Surrogate-model predictions

- Ti$_{3}$O(0001)/BaMg$_{2}$P$_{2}$(0001) junction: estimated r²SCAN+rVV10 (remark: this method failed a lab check: work of separation) interfacial work of separation 1.9 J/m²
- HfTe$_{2}$(0001)/YZn(110) junction: estimated r²SCAN+rVV10 interfacial work of separation 1.3 J/m²
- SrRuO$_{3}$(010)/K$_{2}$O(111) junction: estimated r²SCAN+rVV10 (remark: this method failed a lab check: work of separation) interfacial work of separation 1.6 J/m²
- MgI$_{2}$(0001)/BaCu$_{2}$Se$_{2}$(100) junction: estimated r²SCAN+rVV10 interfacial work of separation 0.3 J/m²
- Ag$_{3}$PO$_{4}$(110)/LaInO$_{3}$(001) junction: estimated r²SCAN+rVV10 interfacial work of separation 1.3 J/m²
- Fm-3m NbN(100) on Pmmn Cu3Ge(001): estimated r²SCAN+rVV10 interfacial work of separation 1.7 J/m²
- Pmmn CuTe(001) on P-6m2 WC(11-20): estimated r²SCAN+rVV10 interfacial work of separation 1.2 J/m²
- Ta(110)/InP(100) junction: estimated r²SCAN+rVV10 (remark: this method failed a lab check: work of separation) interfacial work of separation 3.3 J/m²
- Fm-3m NiSi2(110) on P63/mmc LiO(0001): estimated r²SCAN+rVV10 (remark: this method failed a lab check: work of separation) interfacial work of separation 0.8 J/m²
- Cu(001) on ZrC(001) (rock salt structure): estimated r²SCAN+rVV10 (remark: this method has passed no lab check, and failed one on pairs that react) interfacial work of separation 2.5 J/m²
- Y$_{4}$C$_{5}$(010)/Ti$_{3}$AlN(110) junction: estimated r²SCAN+rVV10 interfacial work of separation 3.8 J/m²
- Ti(10-10)/Zr(0001) junction: estimated r²SCAN+rVV10 interfacial work of separation 3.9 J/m²
- Ti$_{3}$InN(100)/PtTe$_{2}$(0001) junction: estimated r²SCAN+rVV10 interfacial work of separation 1.7 J/m²
- Ba$_{2}$ZnO$_{3}$(010)/tetragonal GeO$_{2}$(110) junction: estimated r²SCAN+rVV10 interfacial work of separation 0.8 J/m²
- P63/mmc Li3P(10-10) on Fm-3m SrCl2(111): estimated r²SCAN+rVV10 interfacial work of separation 0.3 J/m²
- TlBiS$_{2}$(10-14)/monoclinic Ga$_{2}$O$_{3}$(100) junction: estimated r²SCAN+rVV10 interfacial work of separation 0.6 J/m²
- Sr$_{2}$Ta$_{2}$O$_{7}$(010)/Nb$_{2}$Se$_{9}$(001) junction: estimated r²SCAN+rVV10 interfacial work of separation 0.2 J/m²
- TaSb$_{2}$(20-1)/triclinic HfZrO$_{4}$(001) [baddeleyite (001)] junction: estimated r²SCAN+rVV10 (remark: this method failed a lab check: work of separation) interfacial work of separation 0.9 J/m²
- V$_{2}$AlC(0001)/Cu$_{3}$Au(110) junction: estimated r²SCAN+rVV10 interfacial work of separation 3.8 J/m²
- I4/mcm Hf2Si(001) on Fm-3m CdO(100): estimated r²SCAN+rVV10 (remark: this method failed a lab check: work of separation) interfacial work of separation 4.3 J/m²
- HfB$_{2}$(0001)/YCo$_{5}$(0001) junction: estimated r²SCAN+rVV10 interfacial work of separation 4.8 J/m²
- Cmcm VB(010) on Pm-3m ErMg(100): estimated r²SCAN+rVV10 interfacial work of separation 3.5 J/m²
- Zr$_{5}$Te$_{6}$(11-20)/BeTe(110) junction: estimated r²SCAN+rVV10 (remark: this method failed a lab check: work of separation) interfacial work of separation 0.6 J/m²
- Zr(0001)/ZrO$_{2}$(111) (baddeleyite type): estimated r²SCAN+rVV10 (remark: this method failed a lab check: a work of adhesion's change between two substrates) interfacial work of separation 2.3 J/m²